## SrYCu3 (space group Cmcm)
ML-r2SCAN results
mean interband ε″ (800–2500 nm): 38.9

## Th7Mo3 (space group P2/c)
ML-r2SCAN results
mean interband ε″ (800–2500 nm): 72.2

## Hf3Ni2Ir (space group Cmmm)
ML-r2SCAN results
mean interband ε″ (800–2500 nm): 38.6

## YAs2 (space group I41/amd)
ML-r2SCAN results
mean interband ε″ (800–2500 nm): 20.5

## Sr4ZnIn3 (space group Pmm2)
ML-r2SCAN results
mean interband ε″ (800–2500 nm): 23.2

## BaPd2Al2 (space group I4/mmm)
ML-r2SCAN results
mean interband ε″ (800–2500 nm): 33.3

## TiTaH2As2 (space group P4mm)
ML-r2SCAN results
mean interband ε″ (800–2500 nm): 19.5

## GaPt5 (space group P-3m1)
ML-r2SCAN results
mean interband ε″ (800–2500 nm): 56.5

## In2P2Ir3Ru3 (space group Pm-3m)
ML-r2SCAN results
mean interband ε″ (800–2500 nm): 22.9

## SrTa2Al4 (space group I4/mmm)
ML-r2SCAN results
mean interband ε″ (800–2500 nm): 29.6

## Ca2Cu3Ge (space group P63/mmc)
ML-r2SCAN results
mean interband ε″ (800–2500 nm): 31.5

## AgHg2InO4 (space group Cm)
ML-r²SCAN+rVV10 results
mean interband ε″ (800–2500 nm): 0.4

## Zr10Mn2V3Ir15 (space group Cc)
ML-r2SCAN results
mean interband ε″ (800–2500 nm): 44.9

## YIr2Au3 (space group Cmcm)
ML-r2SCAN results
mean interband ε″ (800–2500 nm): 39.8

## SrSc2Ag4 (space group I4/mmm)
ML-r2SCAN results
mean interband ε″ (800–2500 nm): 27.9

## K2Ba2Ti6MoPd5 (space group Pm)
ML-r2SCAN results
mean interband ε″ (800–2500 nm): 28.2

## BaMgCo3B2Pt12 (space group P2/m)
ML-r2SCAN results
mean interband ε″ (800–2500 nm): 49.7

## Sr4CdBi3O12 (space group P-3m1)
ML-r2SCAN results
mean interband ε″ (800–2500 nm): 0.1

## Ta2Ti3Ag (space group P4/mmm)
ML-r2SCAN results
mean interband ε″ (800–2500 nm): 50.4

## Sn2MgPd5 (space group P4/mmm)
ML-r2SCAN results
mean interband ε″ (800–2500 nm): 21.5

## YCo4Bi2 (space group P42/mnm)
ML-r2SCAN results
mean interband ε″ (800–2500 nm): 33.2

## Hf4Ti11Mn7 (space group Pmm2)
ML-r2SCAN results
mean interband ε″ (800–2500 nm): 41.9

## TaNb7Ga8Ni16 (space group P-1)
ML-r2SCAN results
mean interband ε″ (800–2500 nm): 38.8

## Sc2Pd5SiB2 (space group P4/mbm)
ML-r2SCAN results
mean interband ε″ (800–2500 nm): 32.1

## La5PdIn2 (space group Pbam)
ML-r2SCAN results
mean interband ε″ (800–2500 nm): 40.5

## Mn2Nb2CoNi6 (space group P4/mmm)
ML-r2SCAN results
mean interband ε″ (800–2500 nm): 45.7

## NiIrO6 (space group I4/mmm)
ML-r2SCAN results
mean interband ε″ (800–2500 nm): 23.2

## NdRu2SiC (space group Cmcm)
ML-r2SCAN results
mean interband ε″ (800–2500 nm): 30.7

## U2ZnAg4 (space group P4/mmm)
ML-r2SCAN results
mean interband ε″ (800–2500 nm): 43.4

## Y4Ir3RhAu (space group P4/mmm)
ML-r2SCAN results
mean interband ε″ (800–2500 nm): 44.4

## CaCu2Zn3 (space group P6/mmm)
ML-r2SCAN results
mean interband ε″ (800–2500 nm): 30.2

## SrTl3 (space group Pm-3m)
ML-r2SCAN results
mean interband ε″ (800–2500 nm): 43.2